Rough figures, taken from calculations and perturbed at random

Zr occupying one Hf site with Ta substituting for Hf as its nearest neighbour in polar orthorhombic HfO2 was studied in approximate HSE06, where its ε(+1/0) measured down from the conduction band edge equals 1.35 eV.
Within approximate HSE06, Ca on Zr's site next to Si on Zr's site in monoclinic ZrO2 (P21/c) is found to have a defect-pair binding energy for Ca_Zr(-2) + Si_Zr(0) → Ca_Zr–Si_Zr(-2) of 0.35 eV.
Within approximate HSE06, a complex of Ca substituting for Al and a Ca atom occupying an Al site in α-Al2O3 (R-3c) is found to have a binding energy of the neutral pair of 0.78 eV.
Within approximate HSE06, the nearest-neighbour pair of Zn occupying one Al site and Be on the Al sublattice in wurtzite AlN is found to have a binding energy (positive if they attract) (Be_Al(0) + Zn_Al(0) → Be_Al–Zn_Al(0)) of -0.02 eV.
Within approximate HSE06, Cd on Ga's site next to Mg on Ga's site in wurtzite GaN is found to have a binding energy (positive if they attract) (Fermi level at the conduction band's bottom) of 0.01 eV.
Within approximate HSE06, an Al atom occupying a Ga site paired with an extra, interstitial O atom in β-Ga2O3 (C2/m) (remark: the host may rearrange around Al_Ga–O_i(+2)) is found to have a binding energy (positive if they attract) (Al_Ga(0) + O_i(+1) + h⁺ → Al_Ga–O_i(+2)) of -0.14 eV.
The C_Si substitutional defect in the first coordination shell of C at an interstitial site in 4H-SiC was studied in approximate HSE06, where its fixed-charge binding energy for C_Si(0) + C_i(+2) → C_Si–C_i(+2) equals 3.84 eV.